Properties predicted by machine learning for known or invented materials (not calculations).

an ML model of a dielectric-dependent hybrid+SOC gives the β-(AlxGa1−x)2O3 (x = 0.375)/β-Al0.5In0.25Ga1.25O3 heterojunction on β-Al1.5In0.25Ga0.25O3(010) (remark: this method failed a lab check) a conduction band offset (β-Al0.5In0.25Ga1.25O3 relative to β-Al0.75Ga1.25O3) of -0.61 eV. an ML model of a dielectric-dependent hybrid+SOC gives the strontium stannate/PbHfxTi1−xO3 (x = 0.25) heterojunction on PbSnO3(001) (remark: this method failed a lab check) a conduction band offset (PbHf0.25Ti0.75O3 relative to SrSnO3) of -0.14 eV. an ML model of a dielectric-dependent hybrid+SOC predicts that the lead hafnate/SrZrxHf1−xO3 (x = 0.5) heterojunction on K0.5Ag0.5TaO3(001) (remark: this method failed a lab check) has a conduction band offset (SrZr0.5Hf0.5O3 relative to PbHfO3) of 1.81 eV. an ML model of a dielectric-dependent hybrid+SOC predicts that the silver niobate/lead titanate heterojunction on PbZr0.25Sn0.75O3(001) (remark: this method failed a lab check) has a conduction band offset (PbTiO3 relative to AgNbO3) of 0.35 eV. an ML model of a dielectric-dependent hybrid+SOC gives the calcium stannate/calcium hafnate heterojunction on LaYO3(001) (remark: this method failed a lab check) a conduction band offset (CaHfO3 relative to CaSnO3) of 2.57 eV. an ML model of a dielectric-dependent hybrid+SOC predicts that the silver tantalate/strontium hafnate heterojunction on KNbO3(001) (remark: this method failed a lab check) has a conduction band offset (SrHfO3 relative to AgTaO3) of 2.16 eV. an ML model of a dielectric-dependent hybrid+SOC gives NaTa0.5Nb0.5O3/CaHfO3 on AgNbO3(001) (remark: this method failed a lab check) a conduction band offset (CaHfO3 relative to NaTa0.5Nb0.5O3) of 2.73 eV. an ML model of a dielectric-dependent hybrid+SOC gives La0.5Bi0.5Al0.75Sc0.25O3/K0.5Ag0.5NbO3 on LaAlO3(001) (remark: this method failed a lab check) a conduction band offset (K0.5Ag0.5NbO3 relative to La0.5Bi0.5Al0.75Sc0.25O3) of -1.60 eV. an ML model of a dielectric-dependent hybrid+SOC gives the SrHfxTi1−xO3 (x = 0.5)/strontium germanate heterojunction on YScO3(001) (remark: this method failed a lab check) a conduction band offset (SrGeO3 relative to SrHf0.5Ti0.5O3) of -2.18 eV. an ML model of a dielectric-dependent hybrid+SOC gives LaScO3/K0.5Ag0.5Nb0.75Sb0.25O3 on SrHfO3(001) (remark: this method failed a lab check) a conduction band offset (K0.5Ag0.5Nb0.75Sb0.25O3 relative to LaScO3) of -3.07 eV. an ML model of a dielectric-dependent hybrid+SOC predicts that the strontium hafnate/YGaxLu1−xO3 (x = 0.25) heterojunction on SrTiO3(001) (remark: this method failed a lab check) has a conduction band offset (YGa0.25Lu0.75O3 relative to SrHfO3) of 0.52 eV. an ML model of a dielectric-dependent hybrid+SOC predicts that the silver niobate/KxAg1−xNbO3 (x = 0.5) heterojunction on SrZr0.25Ti0.75O3(001) (remark: this method failed a lab check) has a conduction band offset (K0.5Ag0.5NbO3 relative to AgNbO3) of 0.04 eV. an ML model of a dielectric-dependent hybrid+SOC gives the β-(InxGa1−x)2O3 (x = 0.125)/β-(AlxGa1−x)2O3 (x = 0.75) heterojunction on β-Ga2O3(010) (remark: this method failed a lab check) a conduction band offset (β-Al1.5Ga0.5O3 relative to β-In0.25Ga1.75O3) of 1.69 eV. an ML model of a dielectric-dependent hybrid+SOC gives BaSn0.5Ge0.5O3/La0.5Y0.5LuO3 on Sr0.5Ca0.5Zr0.75Ti0.25O3(001) (remark: this method failed a lab check) a conduction band offset (La0.5Y0.5LuO3 relative to BaSn0.5Ge0.5O3) of 3.95 eV. an ML model of a dielectric-dependent hybrid+SOC predicts that the Sr0.5Ca0.5Hf0.25Ti0.75O3/LaAlxLu1−xO3 (x = 0.75) heterojunction on SrSnTe3(001) (remark: this method failed a lab check) has a conduction band offset (LaAl0.75Lu0.25O3 relative to Sr0.5Ca0.5Hf0.25Ti0.75O3) of 2.31 eV. an ML model of a dielectric-dependent hybrid+SOC gives the CaTixGe1−xO3 (x = 0.75)/LaxBi1−xScO3 (x = 0.5) heterojunction on GdScO3(001) (remark: this method failed a lab check) a conduction band offset (La0.5Bi0.5ScO3 relative to CaTi0.75Ge0.25O3) of 0.75 eV. an ML model of a dielectric-dependent hybrid+SOC gives β-In0.5Ga1.5O3/β-Al0.75Ga1.25O3 on β-Ga2O3(010) (remark: this method failed a lab check) a conduction band offset (β-Al0.75Ga1.25O3 relative to β-In0.5Ga1.5O3) of 1.27 eV. an ML model of a dielectric-dependent hybrid+SOC gives the SrZrxTi1−xO3 (x = 0.25)/sodium antimonate heterojunction on Ca0.5Pb0.5Zr0.5Ge0.5O3(001) (remark: this method failed a lab check) a conduction band offset (NaSbO3 relative to SrZr0.25Ti0.75O3) of -1.44 eV. an ML model of a dielectric-dependent hybrid+SOC predicts that the silver niobate/potassium tantalate heterojunction on PbTiO3(001) (remark: this method failed a lab check) has a conduction band offset (KTaO3 relative to AgNbO3) of 0.61 eV. an ML model of a dielectric-dependent hybrid+SOC predicts that β-Al0.75In0.25GaO3/β-AlGaO3 on β-Al1.5Ga0.5O3(010) (remark: this method failed a lab check) has a conduction band offset (β-AlGaO3 relative to β-Al0.75In0.25GaO3) of 0.70 eV. an ML model of a dielectric-dependent hybrid+SOC gives the β-Al1.5In0.25Ga0.25O3/β-Al0.5In0.25Ga1.25O3 heterojunction on β-In0.25Ga1.75O3(010) (remark: this method failed a lab check) a conduction band offset (β-Al0.5In0.25Ga1.25O3 relative to β-Al1.5In0.25Ga0.25O3) of -0.70 eV. an ML model of a dielectric-dependent hybrid+SOC gives K0.5Na0.5SbO3/Ba0.5Pb0.5SnO3 on BaSnO3(001) (remark: this method failed a lab check) a conduction band offset (Ba0.5Pb0.5SnO3 relative to K0.5Na0.5SbO3) of 1.49 eV. an ML model of a dielectric-dependent hybrid+SOC gives β-Al0.75In0.5Ga0.75O3/β-Al0.25Ga1.75O3 on β-Al0.5Ga1.5O3(001) (remark: this method failed a lab check) a conduction band offset (β-Al0.25Ga1.75O3 relative to β-Al0.75In0.5Ga0.75O3) of 0.20 eV. an ML model of a dielectric-dependent hybrid+SOC predicts that the β-(AlxGa1−x)2O3 (x = 0.75)/β-(AlxGa1−x)2O3 (x = 0.375) heterojunction on β-AlIn0.25Ga0.75O3(001) (remark: this method failed a lab check) has a conduction band offset (β-Al0.75Ga1.25O3 relative to β-Al1.5Ga0.5O3) of -0.66 eV.